Crystal, Space group, Theory, Hole mass [m_e]
As2 Ba1 Hg1 Sr1, Cmc21, ML-r2SCAN+rVV10, 0.4